Surrogate-model predictions

compound; space group; system; theory; result
θ-Al2O3; -; I in interstitial configuration carrying total charge -1; surrogate r2SCAN; activation energy for migration 1.03 eV
GaAs; F-43m; Ta_int in the +1 charge state, zinc-blende; estimated HSE06; migration enthalpy 1.69 eV